These calculated values have been blurred a little, so none is exact

Formula  Space group  System  Theory  Remark  Result
4H-silicon carbide  -  S$_\text{C}$-F$_\text{i}$  approximate hybrid DFT (HSE06)  -  binding energy of the complex (S$_\text{C}^{0}$ + F$_\text{i}^{-1}$ → (S$_\text{C}$-F$_\text{i}$)$^{-1}$, energy cost of separating the pair) 0.79 eV
monoclinic HfO2  P21/c  N on O's site next to Sc on Hf's site  approximate hybrid DFT (HSE06)  -  binding energy of the complex (neutral pair from neutral constituents, energy cost of separating the pair) 1.92 eV
CdTe (cadmium telluride)  -  In$_\text{Cd}$-In$_\text{Cd}$  approximate hybrid DFT (HSE06)  -  binding energy of the complex (In$_\text{Cd}^{+1}$ + In$_\text{Cd}^{+1}$ → (In$_\text{Cd}$-In$_\text{Cd}$)$^{+2}$, energy cost of separating the pair) -0.09 eV
diamond (carbon)  -  As$_\text{C}$-V$_\text{C}$  approximate hybrid DFT (HSE06)  -  binding energy of the complex (As$_\text{C}^{+1}$ + V$_\text{C}^{-1}$ → (As$_\text{C}$-V$_\text{C}$)$^{0}$, energy cost of separating the pair) 7.5 eV
ZnTe (zinc telluride)  -  Al$_\text{Zn}$-Cl$_\text{Te}$  approximate hybrid DFT (HSE06)  the host may rearrange around Al_Zn–Cl_Te(0); Al_Zn–Cl_Te can rearrange into a lower defect; the host may rearrange around Cl_Te(-1)  binding energy of the complex (Al$_\text{Zn}^{+1}$ + Cl$_\text{Te}^{-1}$ → (Al$_\text{Zn}$-Cl$_\text{Te}$)$^{0}$, energy cost of separating the pair) 0.32 eV
cubic boron arsenide  F-43m, cubic  Si$_\text{B}$-V$_\text{B}$  approximate hybrid DFT (HSE06)  -  binding energy of the complex (Si$_\text{B}^{+1}$ + V$_\text{B}^{-3}$ → (Si$_\text{B}$-V$_\text{B}$)$^{-2}$, energy cost of separating the pair) 1.56 eV
monoclinic zirconium dioxide  -  Al$_\text{Zr}$-Ge$_\text{Zr}$  approximate hybrid DFT (HSE06)  the host may rearrange around Al_Zr–Ge_Zr(+2); the host may rearrange around Al_Zr(+1)  binding energy of the complex (Fermi level at the host's own trapped hole's level, energy cost of separating the pair) 0.18 eV
GaN (gallium(III) nitride)  -  F$_\text{N}$-Ge$_\text{Ga}$  approximate hybrid DFT (HSE06)  -  binding energy of the complex (neutral pair from neutral constituents, energy cost of separating the pair) 1.48 eV
ZnO (zinc(II) oxide)  -  Mg$_\text{Zn}$-V$_\text{O}$  approximate hybrid DFT (HSE06)  -  binding energy of the complex (neutral pair from neutral constituents, energy cost of separating the pair) -0.78 eV
HfSiO4  I41/amd  N on O's site next to P on Si's site  approximate hybrid DFT (HSE06)  N_O–P_Si(+5) may not be converged  binding energy of the complex (N$_\text{O}^{+4}$ + P$_\text{Si}^{+1}$ → (N$_\text{O}$-P$_\text{Si}$)$^{+5}$, energy cost of separating the pair) -0.86 eV
wurtzite AlN  P63mc  Ge on Al's site next to a vacancy of Al  approximate hybrid DFT (HSE06)  v_Al can rearrange into a lower defect  binding energy of the complex (neutral pair from neutral constituents, energy cost of separating the pair) 4.51 eV
AlAs (aluminum arsenide)  -  Si$_\text{Al}$-V$_\text{Al}$  approximate hybrid DFT (HSE06)  Si_Al–v_Al can rearrange into a lower defect; v_Al can rearrange into a lower defect  binding energy of the complex (Si$_\text{Al}^{+1}$ + V$_\text{Al}^{-1}$ → (Si$_\text{Al}$-V$_\text{Al}$)$^{0}$, energy cost of separating the pair) 1.25 eV
cubic scandia  Ia-3, cubic  Al$_\text{Sc}$-V$_\text{Sc}$  approximate hybrid DFT (HSE06)  -  binding energy of the complex (Al$_\text{Sc}^{0}$ + V$_\text{Sc}^{-3}$ → (Al$_\text{Sc}$-V$_\text{Sc}$)$^{-3}$, energy cost of separating the pair) -0.36 eV
sapphire (aluminum oxide)  -  Ge$_\text{Al}$-Y$_\text{Al}$  approximate hybrid DFT (HSE06)  -  binding energy of the complex (Ge$_\text{Al}^{-1}$ + Y$_\text{Al}^{0}$ → (Ge$_\text{Al}$-Y$_\text{Al}$)$^{-1}$, energy cost of separating the pair) 0.11 eV
beta-Ga2O3  C2/m  S on O's site next to Zn on Ga's site  approximate hybrid DFT (HSE06)  -  binding energy of the complex (S$_\text{O}^{0}$ + Zn$_\text{Ga}^{-1}$ → (S$_\text{O}$-Zn$_\text{Ga}$)$^{-1}$, energy cost of separating the pair) 0.44 eV
alpha-quartz germania  P3$_{1}$21, trigonal  Hf$_\text{Ge}$-P$_\text{Ge}$  approximate hybrid DFT (HSE06)  the host may rearrange around Hf_Ge–P_Ge(-1); the host may rearrange around P_Ge(-1)  binding energy of the complex (Hf$_\text{Ge}^{0}$ + P$_\text{Ge}^{-1}$ → (Hf$_\text{Ge}$-P$_\text{Ge}$)$^{-1}$, energy cost of separating the pair) 0.86 eV